Properties predicted by machine learning for materials that may not exist (not calculations)

hexagonal YCuO₂(11-22) on monoclinic ScTaO₄(010); ML-r2SCAN+rVV10 with HSE06 band edges; barrier height for holes going from YCuO₂ to ScTaO₄ 2.29 eV
Ag₂Ga₂TeSe₃ (C2, monoclinic), vanadium-on-Ga substitution, growth conditions most conducive to defect formation; ML-r2SCAN+rVV10 with HSE06 band edges (remark: further charges may be stable); formation energy with the Fermi level at midgap 0.74 eV
Ta₂B₃C₂ (Cmmm, orthorhombic), neutral vacancy on the B sublattice (V_B), B-rich; ML-r2SCAN; energy of formation 0.34 eV
junction between In₀.₃₁₂₅Al₀.₆₈₇₅As₀.₈₇₅Sb₀.₁₂₅ and InAs, (001) orientation, at the in-plane lattice constant of InP; ML-HSE06 with spin–orbit coupling (remark: this method failed a lab check); barrier height for electrons going from In₀.₃₁₂₅Al₀.₆₈₇₅As₀.₈₇₅Sb₀.₁₂₅ to InAs -0.93 eV
ordered Hf₀.₅Ti₀.₅O₂ (P4/mnc, tetragonal), (111)-oriented surface; ML-r2SCAN; ionization potential (IP) 7.31 eV
PdZn₃ (Cm, monoclinic), (100)-oriented surface; ML-r2SCAN; surface energy per unit area 1.17 J/m^2
NiCu2Al3 (R3m), (10-11) surface; ML-RPBE; RPBE adsorption energy of OH -0.92 eV
Sr₃P₂O₈ (R-3m, rhombohedral), (01-15)-oriented surface; ML-r2SCAN; surface energy per unit area 0.78 J/m^2
FCoNi₃ (Cmcm, orthorhombic); ML-r2SCAN; formation energy per atom -0.32 eV/atom
amorphous Ge53Ti32La15 oxide; ML-r2SCAN (remark: a learned potential made the glass); static dielectric constant 13.8
Ti (P63/mmc), dilute Cu solute; ML-r2SCAN; solution energy referenced to the solute's elemental chemical potential 0.38 eV
HgCrO₄ (C2/c, monoclinic); ML-r2SCAN (remark: without LO-TO splitting); highest phonon wavenumber at q = 0 (without LO–TO splitting) 955 cm⁻¹
Ba₄OsO₆ (R-3c, rhombohedral), (10-11)-oriented surface; an ML model of the study of adsorption in HSE06 (starting from r2SCAN+rVV10's structures); H adsorption energy (HSE06) -0.83 eV
La₃In contact on Si(111); ML-r2SCAN; specific interface energy γi -0.83 J/m^2
ordered In₀.₇₅Al₀.₂₅N (Cm, monoclinic), (010)-oriented surface, from the bulk band edges; ML-HSE06; ionization potential (IP) 5.74 eV
Ge/Si0.15625Ge0.84375 on GaAs(110); ML-HSE06 with spin–orbit coupling (remark: this method failed a lab check); barrier height for holes going from Ge to Si₀.₁₅₆₂₅Ge₀.₈₄₃₇₅ 0.10 eV
Mo2VSn (P4/mmm); ML-r2SCAN; bulk modulus K 205 GPa
LiGaSnO₄ (P-1, triclinic); ML-r2SCANh (remark: without LO-TO splitting); highest phonon wavenumber at q = 0 (without LO–TO splitting) 752 cm⁻¹
In4SiGeSeS3 (C2/m); ML-r2SCAN+rVV10; electron effective mass m* 0.201 m_0
Ge₅Se₃S₂O₅ (Cmm2, orthorhombic); ML-r2SCAN+rVV10, quasi-harmonic to first order; r²SCAN orientation-averaged coefficient of linear thermal expansion at 300 K 11.4 ×10⁻⁶ K⁻¹
Y₃Pd₄Si₂ (P-62m, hexagonal); ML-r2SCAN; estimated band gap 0.00 eV
cubic RbBr(110) on orthorhombic Pb₃O₄(100); ML-r2SCAN+rVV10 with HSE06 band edges; barrier height for holes going from RbBr to Pb₃O₄ -0.85 eV
Ba₃Rh₂Sn₃ (Cmcm, orthorhombic); ML-r2SCAN; bulk modulus K 42.4 GPa
AlSiO2N (Pca21), interstitial N, in the growth that favours it most; ML-r2SCAN with HSE06 band edges (remark: further charges may be stable); formation energy with the Fermi level at midgap 5.30 eV